ML estimates for materials that may not exist (not simulated directly).

Crystal & Symmetry & Case & Method & Remark & Result \\
\hline
P4/mmm CuAu(001) on R-3m NaN3(11-20) & - & - & ML-r2SCAN+rVV10 & this method failed a lab check & ideal work of separation (W$_{sep}$) 0.61 J/m2 \\
Ti5Si3 on F-terminated diamond(111) & - & - & ML-r2SCAN & - & specific interfacial energy -3.73 J/m2 \\
Y3NiInS7 & P63 & at 300 K & ML-r2SCAN & - & lattice contribution to thermal conductivity in the isotopically pure limit 1.34 W/(m K) \\
Li$_2$GaAlS$_4$ & I$\bar{4}$, #82 & lithium-on-gallium antisite defect ($\mathrm{Li_{Ga}}$), at the defect's most favorable μ limit & ML-r2SCAN with HSE06 band edges & further charges may be stable & energy of defect formation with the Fermi level at the gap centre 1.23 eV \\
Cd$_2$Sr$_2$CaTi$_5$O$_{15}$ & Pm, #6 & - & ML-r2SCAN & - & effective mass of a hole (m*$_h$) 2.09 m_0 \\
Sc4Ni3Cu & P4/mmm & - & ML-r2SCAN & - & ħω_p 5.69 eV \\
LuFe2O4Cl & P4/mmm & - & ML-HSE06 & - & estimated energy gap 3.15 eV \\
ReB$_2$ on AlGaN$_2$ (0001) & - & - & ML-r2SCAN with HSE06 band edges & this method failed a lab check & barrier height Φ$_{Bn}$ 0.71 eV \\
GaAl(H$_2$S)BrCl$_5$·H$_2$O & P$\bar{1}$, #2 & - & ML-HSE06 & - & estimated energy gap 5.58 eV \\
Pt (001) on a β-YF3-type YF$_3$ (010) substrate & - & - & ML-r2SCAN+rVV10 with HSE06 band edges & - & barrier height Φ$_{Bn}$ 4.78 eV \\
In$_2$B$_4$O$_9$ & P$\bar{1}$, #2 & - & ML-r2SCAN and HSE06 & - & static relative permittivity 8.3 \\
Zn13Pt3 & Amm2 & (010) surface & ML-RPBE & - & ΔE_H (RPBE) -0.01 eV \\
As$_2$O$_3$ (arsenious oxide) & P$\bar{1}$, #2 & tin on the arsenic site ($\mathrm{Sn_{As}}$) & ML-HSE06 & further charges may be stable & E(−/0) - E$_{VBM}$ 1.59 eV \\
Ti$_4$VN$_4$(210) slab & I4/m, #87 & - & ML-r2SCAN & - & electron work function 2.95 eV \\
CsAlO$_2$ (caesium aluminate) & Fd$\bar{3}$m, #227 & (111) slab & ML-r2SCAN & - & E$_{ads}$ of CO (r2SCAN) -0.98 eV \\
monolayer WSSe (Se side down) on a NbN (100) electrode & - & - & ML-r2SCAN+rVV10 with HSE06 band edges & this method failed a lab check & barrier height Φ$_{Bn}$ 0.35 eV \\
LiCrTiO4 & Pbcn & - & ML-r2SCAN & - & average electron effective mass 3.2 m_0 \\
NbRhPd2 & I4/mmm & - & ML-r2SCAN & - & estimated energy gap 0.00 eV \\
non-crystalline In$_{18.6}$Ge$_{9.8}$Sn$_{4.7}$Si$_{3.3}$O$_{63.6}$ & - & - & ML-r2SCAN & a learned potential made the glass & static relative permittivity ε$_r$ 12.6 \\
amorphous As23Sb13Si14S50 & - & - & ML-r2SCAN+D3 & a learned potential made the glass & energy of formation -0.30 eV per atom \\
ZnO (zinc monoxide) & Fm$\bar{3}$m, #225 & $\mathrm{V_{O}}$ migration, ion charge: -2, path: the easiest & ML-r2SCAN on a learned potential's paths & - & migration barrier 1.41 eV \\
2L-GeOsS$_4$ & - & - & ML-r2SCAN+rVV10 & this method failed a lab check & work of adhesion (W$_{ad}$) 0.328 J/m2 \\
La6PdAg2 & Amm2 & - & ML-r2SCAN & - & ħω_p 2.15 eV \\
non-crystalline germanium-arsenic-tellurium-selenium (21 at.% Ge, 30 at.% As, 4 at.% Te and 45 at.% Se) & - & - & ML-HSE06 & a learned potential made the glass & estimated bandgap without tail states 1.95 eV \\
Mg6TiCrMo3O16 & Imma & (110) surface & an ML model of the study of adsorption in HSE06+D4 (starting from r2SCAN's structures) & - & H adsorption energy (HSE06+D4) -0.55 eV \\
Ti$_4$VIn$_3$(101) slab & P4/mmm, #123 & - & ML-RPBE & - & ΔE_O (RPBE) -2.69 eV \\
rhombohedral SnSb$_2$Te$_4$ (0001) covered by tetragonal Si$_3$Ge (210) [diamond structure (310)] & - & - & ML-r2SCAN+rVV10 & this method failed a lab check & ideal work of separation (W$_{sep}$) 0.69 J/m2 \\
non-crystalline Ti$_{23.3}$Ge$_{4.5}$W$_{4.2}$O$_{68.1}$ & - & - & ML-r2SCAN+rVV10 & a learned potential made the glass & tensile modulus 91 GPa \\
Cs$_2$AgNbS$_4$ & Fddd, #70 & - & ML-HSEsol & - & heat of formation -1.17 eV per atom \\
AlGaAs$_2$–amorphous SiO$_2$ interface & - & - & ML-r2SCAN with hybrid band edges & a learned potential made the glass; this method failed a lab check & conduction band lineup (insulator measured from the semiconductor) 2.94 eV \\
Mg14Al11InSb7N33 & C2 & - & ML-r2SCAN & - & ε$_{elec}$ from r2SCAN 4.79 \\
film of crystalline VWN$_2$ on amorphous HfSiO$_4$ & - & - & ML-r2SCAN & a learned potential made the glass; this method failed a lab check & effective gate work function φ$_m$,eff 4.20 eV \\